Machine-learning estimates for known or invented materials.

We ran ML-r2SCAN on an isolated Zr solute atom in Sb in Fd3̄m, no. 227 and found that its solution enthalpy referenced to the pure solute element is 0.49 eV.
When Al₂RbO₂N in P6₃mc, no. 186 is calculated with ML-r2SCAN+rVV10, the enthalpy of formation is -2.34 eV atom⁻¹.